## W (space group Im-3m, no. 229), dilute-limit Al incorporation
ML-r²SCAN results
enthalpy of solution from the pure element: 0.02 eV

## amorphous Al69Ge25Si6 oxide
ML-r2SCAN with HSE06's shift results
remark: a learned potential made the glass; this method failed a lab check
estimated optical band gap (Tauc): 4.82 eV

## C<sub>8</sub>H<sub>20</sub>N<sub>2</sub>O<sub>10</sub> (space group P2<sub>1</sub>, no. 4)
ML-r2SCAN+rVV10 results
CBM effective mass: 9.4 m_0

## AsOF2 (space group C2/c)
ML-r²SCAN results
shear modulus: 9.2 GPa

## film of Na(110) on TiC(110)
ML-r2SCAN+rVV10 results
remark: this method failed a lab check
work of separation: 1.58 J/m²

## Mg<sub>3</sub>N<sub>4</sub>Y<sub>2</sub> (space group P6<sub>3</sub>/mmc, no. 194)
ML-r²SCAN results
effective mass of holes: 0.97 m_0

## SiZn(100) surface (space group Pm-3m, no. 221)
ML-RPBE results
RPBE ΔE<sub>ads</sub>(*H): 0.05 eV

## Br<sub>14</sub>Nb<sub>6</sub>SSe (space group P4/mnc, no. 128)
ML-r2SCAN+rVV10 results
formation energy: -1.14 eV atom⁻¹

## Al<sub>4</sub>La<sub>3</sub>Mg<sub>2</sub>Ru<sub>4</sub>(110) surface (space group Pmn2<sub>1</sub>, no. 31)
ML-r2SCAN+rVV10 results
work function Φ: 3.20 eV

## trigonal Si<sub>3</sub>N<sub>4</sub>(10-10)/cubic Li(111) interface, lattice match 3
ML-r2SCAN+rVV10 results
remark: this method failed a lab check
work of separation: 3.11 J/m²

## AlSi/a-Al<sub>2</sub>O<sub>3</sub> stack, with 2 interfacial O atoms per nm²
ML-r²SCAN results
remark: a learned potential made the glass; this method failed a lab check
EWF: 3.74 eV

## N<sub>9</sub>Nb<sub>3</sub>Sr<sub>4</sub>Ti<sub>2</sub> (space group P2/m, no. 10)
ML-r²SCAN results
bulk modulus K: 163 GPa

## Cl<sub>3</sub>Hg<sub>3</sub>La<sub>2</sub>Pd<sub>4</sub> (space group Cm, no. 8)
ML-r²SCAN results
bulk modulus K: 43.4 GPa

## GaAs/InGaAs (6.25% In) heterojunction (substrate: GaAs(110))
ML-HSE06 + spin-orbit coupling results
remark: this method failed a lab check
conduction band offset of In<sub>0.0625</sub>Ga<sub>0.9375</sub>As with respect to GaAs: -0.06 eV

## MoSSe (space group P3m1, no. 156), Se interstitial (Se<sub>i</sub>), at the defect's most favorable μ limit
ML-r2SCAN with HSE06 band edges results
remark: further charges may be stable
formation energy for E<sub>F</sub> in the middle of the band gap: 3.82 eV

## a-Al–Te–Se (26 at.% Al, 52 at.% Te and 22 at.% Se)
ML-r2SCAN+rVV10 results
remark: a learned potential made the glass
energy of formation: -0.35 eV atom⁻¹

## RbYMgS3 (space group Cmcm), (011) surface
ML-r²SCAN results
VBM depth below vacuum: 5.21 eV

## monoclinic Cu₂GeSe₃(010)/orthorhombic LaCrO₃(100) stack
ML-r2SCAN+rVV10 results
remark: this method failed a lab check
work of separation: 1.34 J/m²

## film of Nb(110) on SnO<sub>2</sub>(100)
ML-r2SCAN+rVV10 with HSE06 band edges results
Schottky barrier Φ<sub>n</sub>: -0.53 eV

## Al<sub>4</sub>La<sub>2</sub>Pd<sub>3</sub>Sn (space group P-4m2, no. 115)
ML-r2SCAN+rVV10 results
bulk modulus K: 100 GPa

## AlBa<sub>2</sub>Sn<sub>2</sub> (space group Ibam, no. 72)
ML-r²SCAN results
formation energy: -0.61 eV atom⁻¹

## KLiMo<sub>3</sub>O<sub>10</sub> (space group Pnma, no. 62), Li diffusion via vacancies, ion charge: 1, path: the easiest
ML-HSE06 on a learned potential's paths results
diffusion energy barrier: 1.14 eV

## AsRh<sub>2</sub>(0001) surface (space group P-31m, no. 162)
ML-r²SCAN results
work function Φ: 4.70 eV

## amorphous Fe78Ba14Sc8
ML-r²SCAN results
remark: a learned potential made the glass
energy of formation: 0.17 eV atom⁻¹